## SrMnCr2O8 (space group I4mm)
ML-HSE06 results
optical dielectric constant: 4.08

## AuNO3 (space group Cmcm, orthorhombic)
ML-r²SCAN results
remark: without LO-TO splitting
ω_max(Γ): 1585 cm⁻¹

## MgIn2SnAs4 (space group I-42m), Zr on In's site
ML-r2SCAN+rVV10 with HSE06 band edges results
remark: further charges may be stable
(0/+) donor level above the valence band: 0.90 eV

## CaZnO2 (space group Cmcm, orthorhombic)
ML-PBEsol+U results
remark: without LO-TO splitting
ω_max(Γ): 588 cm⁻¹

## K2SO4(100) grown on InF3(0001)
ML-r2SCAN+rVV10 results
remark: this method failed a lab check
separation work: 0.73 J m-2

## glassy Ge25Sb26Se43Te6
ML-r2SCAN+rVV10 results
remark: a learned potential made the glass
elastic modulus: 24.4 GPa

## Ru2Si(100) grown on hexagonal ZnS(10-10) [4H polytype]
ML-r2SCAN+rVV10 results
remark: this method failed a lab check
separation work: 2.05 J m-2

## AlP/In0.0625Al0.9375As0.5625P0.4375 interface, coherently strained to (001)-oriented GaP
ML-HSE06+SOC results
remark: this method failed a lab check
valence band offset of AlP with respect to In0.0625Al0.9375As0.5625P0.4375: -0.53 eV

## YSc2N3 (space group P-3m1, trigonal), Cu_Y
ML-r2SCAN with HSE06 band edges results
remark: further charges may be stable
(−/0) acceptor level above the valence band: 0.21 eV

## amorphous As21P9Se70
ML-r2SCAN with HSE06's shift results
remark: a learned potential made the glass; this method failed a lab check
estimated Tauc gap: 1.54 eV

## glassy Se62Hf30Cr8
ML-r²SCAN results
remark: a learned potential made the glass
mass density ρm: 8.06 g/cm^3

## Ca4AlZr4Ge7O28 (space group P1, triclinic)
ML-r²SCAN results
mh: 7.9 m_0

## Bi contact on InGaAs2(001)
ML-r²SCAN results
interface energy per unit area: 0.55 J m-2

## CuZnRaO2(SO4) (space group Cc, monoclinic), (010) surface plane
ML-r²SCAN results
surface energy per unit area: 0.58 J m-2

## MnN2O2 (space group P21/m, monoclinic)
ML-r2SCAN+rVV10 results
mh: 7.3 m_0

## V2CrGa3BO11 (space group P-1, triclinic)
ML-r2SCAN+U results
average electron effective mass: 10.2 m_0